Crystal; Theory; Remark; Threshold shift [V]
amorphous SiO2–HfO2 dielectric stack incorporating an interlayer of holmium oxide; ML-r2SCAN; "a learned potential made the glass; this method failed a lab check; the HfO2 is largely crystalline"; -0.340
a-SiO2/a-HfO2 interface with Sc–In oxide interlayer (cation ratio 75:25); ML-r2SCAN; "a learned potential made the glass; this method failed a lab check; the HfO2 is largely crystalline"; -0.115
a-SiO2/a-HfO2 interface with Tb–Sm oxide interlayer (cation ratio 75:25); ML-r2SCAN; "a learned potential made the glass; this method failed a lab check; the HfO2 is largely crystalline"; -0.436
a-SiO2/a-HfO2 interface with Ba–Be oxide interlayer (cation ratio 75:25); ML-r2SCAN; "a learned potential made the glass; this method failed a lab check; the HfO2 is largely crystalline"; -1.161
a-SiO2/a-HfO2 interface with Po–Ta oxide interlayer (cation ratio 75:25); ML-r2SCAN; "a learned potential made the glass; this method failed a lab check; the HfO2 is largely crystalline"; -0.865
amorphous SiO2/HfO2 with an oxide layer of 75% Ti and 25% V; ML-r2SCAN; "a learned potential made the glass; this method failed a lab check; the HfO2 is largely crystalline"; -0.172
amorphous SiO2/HfO2 with an oxide layer of 75% Na and 25% V; ML-r2SCAN; "a learned potential made the glass; this method failed a lab check; the HfO2 is largely crystalline"; -1.340
amorphous SiO2/HfO2 with an oxide layer of 50% W and 50% Mg, at 10.9×10¹⁴ cations/cm²; ML-r2SCAN; "a learned potential made the glass; this method failed a lab check; the HfO2 is largely crystalline"; -0.208
a-SiO2/a-HfO2 interface with Nb–V oxide interlayer (cation ratio 75:25); ML-r2SCAN; "a learned potential made the glass; this method failed a lab check; the HfO2 is largely crystalline"; -0.276
a-SiO2/a-HfO2 interface with Ga–Sc oxide interlayer (cation ratio 50:50); ML-r2SCAN; "a learned potential made the glass; this method failed a lab check; the HfO2 is largely crystalline"; -0.034
a-SiO2/a-HfO2 interface with Yb–Zr oxide interlayer (cation ratio 75:25); ML-r2SCAN; "a learned potential made the glass; this method failed a lab check; the HfO2 is largely crystalline"; -0.199
amorphous SiO2/HfO2 with an oxide layer of 75% V and 25% Dy; ML-r2SCAN; "a learned potential made the glass; this method failed a lab check; the HfO2 is largely crystalline"; -0.215